# Values estimated by a neural network for known or invented materials (not first-principles results)

Q: What does ML-DFT (r2SCAN) give for Ti6MnFeH2C4 [No. 1]?
A: The plasma frequency is 1.9 eV.

Q: What does ML-r²SCAN+rVV10 give for the Pb(111)/S-terminated Ti2SC(0001) interface (remark: this method failed a lab check)?
A: The work of separation is 1.0 J/m².

Task: estimate the ML-r²SCAN+rVV10 result for cubic B(111) with a cubic KBr(100) overlayer (remark: this method failed a lab check).
Answer: work of separation 0.5 J/m²

Task: estimate the ML-DFT (r2SCAN) result for CaF8Zn3 [No. 8].
Answer: bulk modulus 71 GPa

Q: What does ML-DFT (r2SCAN) give for Fe4Si2Ta5 [No. 127]?
A: The estimated band gap is 0.0 eV.

Q: What does ML-hybrid DFT (HSE06) give for BaO6Pt2Zn [No. 2]?
A: The estimated band gap is 3.5 eV.

Q: What does ML-r²SCAN+rVV10 with HSE06 band edges give for trigonal AlPO4(10-10) deposited on cubic Si(100)?
A: The valence offset (film less substrate) is -5.7 eV.

Q: What does ML-DFT (r2SCAN) give for amorphous hafnium boron germanium oxynitride (B/(Hf+B+Ge) = 0.06, Ge/(Hf+B+Ge) = 0.06, N/(N+O) = 0.74) (remark: a learned potential made the glass)?
A: The static dielectric constant is 25.

Task: estimate the ML-r²SCAN, quasi-harmonic to first order result for Zn4Co [I4/m].
Answer: mean linear thermal expansion at 300 K by r2SCAN 19 10⁻⁶/K

Task: estimate the ML-r²SCAN+rVV10 result for amorphous Ga0.67Si0.24Zn0.09O1.58 (remark: a learned potential made the glass).
Answer: Young's modulus 93 GPa

Q: What does ML-DFT (r2SCAN) give for YAl9Fe2W4Au3 [I4/mmm]?
A: The plasma frequency is 2.7 eV.

Task: estimate the ML-hybrid DFT (HSE06) result for amorphous Te0.4As0.3Ge0.11Se0.11Si0.08 (remark: a learned potential made the glass).
Answer: estimated gap without tail states 1.6 eV